Estimated by a model fitted to DFT

Task: estimate the ML-HSE result for Fe on In's site next to Se on P's site in zinc-blende InP (F-43m).
Answer: binding energy (positive if they attract) (Fe_In(-1) + Se_P(+1) → Fe_In–Se_P(0)) 0.57 eV

Q: What does estimated HSE give for a C interstitial adjacent to S at the N position in wurtzite AlN?
A: The binding energy (positive if they attract) (S_N(+1) + C_i(+4) → S_N–C_i(+5)) is -2.18 eV.

Q: What does ML-estimated HSE give for Ta on Al's site next to W on La's site in rhombohedral LaAlO3 (R-3c)?
A: The binding energy (positive if they attract) (Ta_Al(+2) + W_La(0) → Ta_Al–W_La(+2)) is 0.48 eV.

Q: What does ML-HSE give for Cl on O's site next to Cu on Ti's site in anatase TiO2 (I41/amd)?
A: The binding energy (positive if they attract) (Cl_O(+1) + Cu_Ti(-2) → Cl_O–Cu_Ti(-1)) is 1.1 eV.

Q: What does estimated HSE give for Li on Hf's site next to interstitial Cr in monoclinic HfO2 (P21/c)?
A: The binding energy (positive if they attract) (Li_Hf(-3) + Cr_i(+2) → Li_Hf–Cr_i(-1)) is 2.95 eV.

Q: What does ML-predicted HSE give for Lu at the Zr position adjacent to Ca at the Zr position in ordered Hf0.5Zr0.5O2 (Pc) (an ordered alloy)?
A: The binding energy (positive if they attract) (Ca_Zr(0) + Lu_Zr(-1) → Ca_Zr–Lu_Zr(-1)) is 0.32 eV.

Task: estimate the surrogate HSE result for Y at the Zr position adjacent to Cu at the Zr position in baddeleyite (O2Zr).
Answer: binding energy (positive if they attract) (Cu_Zr(-2) + Y_Zr(-1) → Cu_Zr–Y_Zr(-3)) -0.09 eV

Q: What does estimated HSE give for a Mn interstitial adjacent to a Li interstitial in zinc-blende AsGa?
A: The binding energy (positive if they attract) (Li_i(+1) + Mn_i(+1) → Li_i–Mn_i(+2)) is -0.07 eV.

Task: estimate the ML-HSE result for Sn on Al's site next to Ti on Al's site in θ-Al2O3 (C2/m).
Answer: binding energy (positive if they attract) (Sn_Al(+1) + Ti_Al(0) → Sn_Al–Ti_Al(+1)) 0.09 eV

Q: What does ML-predicted HSE give for F on N's site next to Nb on Ga's site in wurtzite GaN (P63mc)?
A: The binding energy (positive if they attract) (F_N(0) + Nb_Ga(+1) → F_N–Nb_Ga(+1)) is 0.83 eV.

Q: What does surrogate HSE give for a Cl interstitial adjacent to substitutional Ag in diamond cubic Si?
A: The binding energy (positive if they attract) (Ag_Si(-1) + Cl_i(+1) → Ag_Si–Cl_i(0)) is 1.28 eV.

Task: estimate the surrogate HSE result for Ba at the In position adjacent to As at the O position in cubic In2O3.
Answer: binding energy (positive if they attract) (As_O(+3) + Ba_In(-1) → As_O–Ba_In(+2)) 2 eV

Q: What does ML-HSE give for a Mn interstitial adjacent to Cl at the C position in 4H-CSi (P63mc)?
A: The binding energy (positive if they attract) (Cl_C(+2) + Mn_i(0) → Cl_C–Mn_i(+2)) is 1.19 eV.

Task: estimate the ML-estimated HSE result for W at the Ga position adjacent to La at the In position in CuAu-I ordered In0.5Ga0.5As (P-4m2) (an ordered alloy).
Answer: binding energy (positive if they attract) (Fermi level at the conduction band's bottom) 0.07 eV

Q: What does ML-estimated HSE give for a Ni interstitial adjacent to I at the S position in 2H-MoS2 (P63/mmc)?
A: The binding energy (positive if they attract) (Fermi level at mid-gap) is -0.15 eV.

Task: estimate the estimated HSE result for a N interstitial adjacent to Nb at the Cd position in zinc-blende CdTe.
Answer: binding energy (positive if they attract) (Fermi level at the conduction band's bottom) 0.65 eV

Task: estimate the ML-predicted HSE result for Mo at the Sr position adjacent to Be at the Sr position in tetragonal O3SrTi.
Answer: binding energy (positive if they attract) (Be_Sr(0) + Mo_Sr(-1) → Be_Sr–Mo_Sr(-1)) 0.2 eV

Task: estimate the ML-estimated HSE result for Ta at the Ga position adjacent to Sb at the Zn position in InGaZnO4 (indium gallium zinc oxide) (P2/m) (an ordered alloy).
Answer: binding energy (positive if they attract) (Sb_Zn(+3) + Ta_Ga(+2) → Sb_Zn–Ta_Ga(+5)) -1.55 eV

Task: estimate the estimated HSE result for a vanadium interstitial adjacent to As on the B site in cubic AsB (F-43m).
Answer: binding energy (positive if they attract) (Fermi level at mid-gap) 0.59 eV

Task: estimate the ML-estimated HSE result for Sc at the Si position adjacent to C at the Si position in low quartz (O2Si).
Answer: binding energy (positive if they attract) (C_Si(+1) + Sc_Si(0) → C_Si–Sc_Si(+1)) 1.35 eV

Task: estimate the ML-HSE result for Y on Zn's site next to a vacancy of Zn in zinc-blende ZnS (F-43m).
Answer: binding energy (positive if they attract) (between neutral defects) 3.15 eV

Q: What does ML-HSE give for a Mn interstitial adjacent to Fe at the La position in A-type La2O3?
A: The binding energy (positive if they attract) (Fermi level at mid-gap) is 1.28 eV.

Q: What does ML-predicted HSE give for substitutional Be adjacent to substitutional Be in C (Fd-3m)?
A: The binding energy (positive if they attract) (Be_C(0) + Be_C(+1) → Be_C–Be_C(+1)) is 4.34 eV.

Task: estimate the ML-estimated HSE result for a F interstitial adjacent to Be at the Al position in B3 AlAs.
Answer: binding energy (positive if they attract) (Be_Al(-1) + F_i(-1) → Be_Al–F_i(-2)) -0.41 eV